# Predictions of a model fitted to DFT for known or invented materials (not calculations)

ML-r²SCAN+rVV10 gives amorphous Fe58B27H15 at 2.359 g/cm³ (remark: a learned potential made the glass) a per-atom formation energy of 0.20 eV per atom.

ML-r²SCAN+rVV10 gives amorphous Al51Ti31Hf11Zr7 oxide (remark: a learned potential made the glass) a per-atom formation energy of -3.34 eV per atom.

ML-r²SCAN+rVV10 gives glassy SiAsSbS (atomic ratio Si:As:Sb:S = 20:26:32:22) (remark: a learned potential made the glass) a per-atom formation energy of -0.09 eV per atom.

ML-r²SCAN+rVV10 gives amorphous Si70Li19Pd11 oxide (remark: a learned potential made the glass) a per-atom formation energy of -2.73 eV per atom.

ML-r2SCAN gives melt-quenched amorphous NbTaNi (atomic ratio Nb:Ta:Ni = 57:32:11) (remark: a learned potential made the glass) a per-atom formation energy of 0.13 eV per atom.

ML-r²SCAN+rVV10 gives glassy Al–Si–O–N (26.5 at.% Al, 17 at.% Si, 22 at.% O and 34.5 at.% N) (remark: a learned potential made the glass) a per-atom formation energy of -1.93 eV per atom.

ML-r²SCAN+rVV10 predicts that amorphous Zn68Ge19Ga13 oxide (remark: a learned potential made the glass) has a per-atom formation energy of -1.68 eV per atom.

ML-r²SCAN+rVV10 gives glassy Si–Ta–Ca–O–N (23.3 at.% Si, 9.7 at.% Ta, 5.8 at.% Ca, 30.6 at.% O and 30.6 at.% N) (remark: a learned potential made the glass) a per-atom formation energy of -2.07 eV per atom.

ML-r²SCAN+rVV10 gives amorphous Si68Y32 oxynitride with 38% N (remark: a learned potential made the glass) a per-atom formation energy of -2.50 eV per atom.

ML-r²SCAN+rVV10 predicts that glassy Mg–Si–O–N (24.9 at.% Mg, 21.2 at.% Si, 26.9 at.% O and 26.9 at.% N) (remark: a learned potential made the glass) has a per-atom formation energy of -2.03 eV per atom.

ML-r2SCAN gives melt-quenched amorphous TaMgZn (atomic ratio Ta:Mg:Zn = 70:21:9) (remark: a learned potential made the glass) a per-atom formation energy of 0.26 eV per atom.

ML-r²SCAN+rVV10 gives glassy Sr18.1Zr16B3.7Ca3.3O58.9 (remark: a learned potential made the glass) a per-atom formation energy of -3.36 eV per atom.

ML-r2SCAN gives melt-quenched amorphous CoNiZrY (atomic ratio Co:Ni:Zr:Y = 74:15:6:5) (remark: a learned potential made the glass) a per-atom formation energy of 0.02 eV per atom.

ML-r²SCAN+rVV10 predicts that glassy GeSiTeSe (atomic ratio Ge:Si:Te:Se = 28:20:19:33) (remark: a learned potential made the glass) has a per-atom formation energy of -0.11 eV per atom.

ML-r²SCAN+rVV10 gives glassy AsSbSe (atomic ratio As:Sb:Se = 13:19:68) (remark: a learned potential made the glass) a per-atom formation energy of -0.07 eV per atom.

ML-r²SCAN+rVV10 gives glassy Al5CH4 (mass density 3.097 g cm⁻³) (remark: a learned potential made the glass) a per-atom formation energy of 0.16 eV per atom.

ML-r²SCAN+rVV10 gives glassy SnAsTeSe (atomic ratio Sn:As:Te:Se = 4:27:9:60) (remark: a learned potential made the glass) a per-atom formation energy of -0.03 eV per atom.

ML-r²SCAN+rVV10 predicts that glassy Al17Si11.9Zr7.2O63.8 (remark: a learned potential made the glass) has a per-atom formation energy of -3.19 eV per atom.

ML-r²SCAN+rVV10 predicts that glassy TaB (atomic ratio Ta:B = 42:58, mass density 2.523 g cm⁻³) (remark: a learned potential made the glass) has a per-atom formation energy of -0.18 eV per atom.

ML-r²SCAN+rVV10 gives amorphous Si83Zn11Al6 oxide (remark: a learned potential made the glass) a per-atom formation energy of -2.86 eV per atom.

ML-r²SCAN+rVV10 predicts that glassy BiPS (atomic ratio Bi:P:S = 11:4:85) (remark: a learned potential made the glass) has a per-atom formation energy of 0.00 eV per atom.

ML-r²SCAN+rVV10 gives glassy CaCNH (atomic ratio Ca:C:N:H = 67:7:7:19, mass density 2.010 g cm⁻³) (remark: a learned potential made the glass) a per-atom formation energy of -0.32 eV per atom.

ML-r²SCAN+rVV10 predicts that glassy SiCN:H (51 at.% Si, 11 at.% C, 19 at.% N and 19 at.% H, mass density 2.279 g cm⁻³) (remark: a learned potential made the glass) has a per-atom formation energy of -0.22 eV per atom.

ML-r2SCAN predicts that melt-quenched amorphous CuBaHf (atomic ratio Cu:Ba:Hf = 69:18:13) (remark: a learned potential made the glass) has a per-atom formation energy of 0.00 eV per atom.